Calculated results with some random noise added

With approximate HSE06, we obtain for the La_Hf-Sc_Hf complex in monoclinic HfO2 a binding energy for La_Hf(-1) + Sc_Hf(-1) → La_Hf–Sc_Hf(-2) of -0.17 eV.